Surrogate-model predictions

## HfO2 (Pca21), C on Hf's site next to interstitial F
surrogate HSE06 results
E_bind for neutral defects (energy cost of separating the pair): 1.22 eV

## m-ZrO2, pair made of an oxygen interstitial and a beryllium interstitial
ML-predicted HSE06 results
E_bind for Be_i•• + O_i′′ → (Be_i–O_i)× (energy cost of separating the pair): 1.49 eV

## α-Al2O3, pair made of a magnesium-for-aluminum substitution and an iodine-for-oxygen substitution
ML-HSE06 results
E_bind for I_O′ + Mg_Al′ → (I_O–Mg_Al)′′ (energy cost of separating the pair): 0.01 eV

## gallium nitride (GaN), pair made of a beryllium interstitial and an oxygen-for-nitrogen substitution
ML-HSE06 results
E_bind for O_N• + Be_i•• → (O_N–Be_i)••• (energy cost of separating the pair): -1.23 eV

## beta-Ga2O3, pair made of a hydrogen interstitial and a silver-for-gallium substitution
ML-predicted HSE06 results
E_bind for EF = Ev + Eg/2 (energy cost of separating the pair): 1.37 eV

## beta-Si3N4 (#176), pair made of a lanthanum-for-silicon substitution and a hafnium-for-silicon substitution
surrogate HSE06 results
E_bind for Hf_Si× + La_Si′ → (Hf_Si–La_Si)′ (energy cost of separating the pair): 0.2 eV

## antiferrodistortive SrTiO3, pair made of a carbon interstitial and a silicon-for-strontium substitution
estimated HSE06 results
E_bind for n-type limit, EF = Ec (energy cost of separating the pair): 1.71 eV

## hafnium zirconium oxide (HfZrO4) (#7), pair made of a phosphorus-for-oxygen substitution and a lanthanum-for-zirconium substitution, ordered alloy structure
ML-estimated HSE06 results
E_bind for La_Zr′ + P_O••• → (La_Zr–P_O)•• (energy cost of separating the pair): 0.92 eV

## C (#227), pair made of a nitrogen interstitial and aluminum at a substitutional site
ML-HSE06 results
E_bind for EF = Ev + Eg/2 (energy cost of separating the pair): 1.23 eV

## low quartz (SiO2), pair made of an yttrium-for-silicon substitution and a boron-for-silicon substitution
ML-estimated HSE06 results
E_bind for neutral defects (energy cost of separating the pair): 1.8 eV

## cadmium telluride (CdTe), pair made of a tellurium vacancy and an yttrium-for-cadmium substitution
ML-predicted HSE06 results
E_bind for Y_Cd• + V_Te× + e⁻ → (Y_Cd–V_Te)× (energy cost of separating the pair): 0.38 eV